Surrogate-model predictions

| compound | method | remark | ideal work of separation [J/m2] |
|---|---|---|---|
| Fddd TiGe2(010) on P-62m TaN(10-10) | ML-predicted r2SCAN+rVV10 | - | 3.08 |
| LaB₆(111)/6H SiC(0001)B | ML-predicted r2SCAN+rVV10 | this method failed a lab check: work of separation | 3.56 |
| Fm-3m Co2FeAl(100) on Pm-3m NdZn(100) | ML-predicted r2SCAN+rVV10 | - | 3.46 |
| P4132 Ta3Al2C(110) on Fm-3m Co2MnGe(110) | ML-predicted r2SCAN+rVV10 | - | 4.06 |
| P212121 BeO2H2(011) on Fm-3m Li2Te(111) | ML-predicted r2SCAN+rVV10 | - | 0.51 |
| Pnma Ir2Si(100) on R3m BaTiO3(11-20) | ML-predicted r2SCAN+rVV10 | this method failed a lab check: work of separation | 1.37 |
| Ga(001)/NiSi₂(111) | ML-predicted r2SCAN+rVV10 | - | 1.53 |
| monoclinic Al₂O₃(100)/MnF₂(100) | ML-predicted r2SCAN+rVV10 | - | 0.58 |
| Pm-3m MgAg(100) on Cmcm Pd3S(110) | ML-predicted r2SCAN+rVV10 | - | 3.16 |
| Pt₃Te₄(0001)/Ta(111) | ML-predicted r2SCAN+rVV10 | - | 2.34 |
| LiGa(110)/PdAs₂(110) | ML-predicted r2SCAN+rVV10 | - | 1.65 |
| Ni₃B(010)/TiB₂(101̄1) | ML-predicted r2SCAN+rVV10 | - | 5.17 |